Machine-learning estimates, not calculations

Compound, Method, Remark, Result
P4/nmm CaHCl (001) covered by P6₃/mmc Zr (10-11), ML-r2SCAN+rVV10, this method failed a lab check: work of separation, work of interfacial separation 0.57 J/m2
Pb (001)–Ca-ended orthorhombic perovskite-structured CaTiO₃ (010) interface, ML-r2SCAN+rVV10, this method failed a lab check: a work of adhesion's change between two substrates, work of separation (WoS) 0.41 J/m2